Estimates, from a fitted model

For each compound: ML-estimated Young's modulus [GPa]; ML-estimated formation enthalpy [eV/atom]; ML-estimated shear modulus G [GPa]; ML-estimated thermal conductivity κ [W/(m K)]; ML-estimated θ_D [K]
KS3, 21.5 -0.63 8.5 1.5 218
Rb0.2Cs1.8PtC2, 38.8 -0.14 14.6 1.8 171
GaTi4B3, 315 -0.78 131 31 687
Zr0.97Y0.03O1.926, 232 -3.8 89 5.5 573
Ho3TaO5.6Cl1.4, 139 -3.5 55 2.2 337
Nb2GeP, 259 -0.76 101 25 442
MoAlC, 287 -0.29 116 20 564
Zr0.7Si0.3O2 (space group Fm-3m, no. 225), 256 -3.6 95 5.9 612
Nb0.7Ta0.3C0.94 (space group Fm-3m), 481 -0.74 206 50 703
Ti0.47W0.53C, 517 -0.59 221 34 680
ScV2, 68 -0.02 26.5 15 276
ZrCaCN, 209 -1.2 85 12 545
Fe3InO, 174 -0.47 66 9 348
HgSr2N2, 85 -0.56 33.6 2.9 266
FeNbS0.7O3.3, 129 -2.1 48.5 2.2 414
yttrium zirconate, 233 -3.8 92 2.2 582
Cr3AlO, 216 -0.80 85 7.4 498
GaGeMo, 249 -0.21 101 12 429
Si2P2O, 79 -1.0 32.5 11 448
V0.93Mn2.07, 209 -0.20 89 9 454
O7Sm2SrY2, 172 -3.7 70 1.7 437
Sc0.5Yb1.5Si2O7, 195 -3.5 69 3.9 523
Ti0.55V0.45, 81 -0.01 30.7 14 288
Pt0.28Ni1.72Si11, 157 -0.13 60 22 521
Hf0.45Ti2.55Al1.1C1.8, 288 -0.8 122 28 647
AlLiC, 270 -0.37 121 26 960
Ti7Ta3N3F7 (space group Fm-3m, no. 225), 220 -2.2 87 4.7 440
Al2CuN3, 238 -0.9 94 19 661
La3Si4Pt4, 120 -1.1 43.2 7.8 257
Fe0.9Co0.1, 200 -0.02 77 61 440
Ca0.04Hf0.96C0.97, 423 -1.1 184 31 558
Ti4CaBa3O12, 196 -3.4 78 2.8 451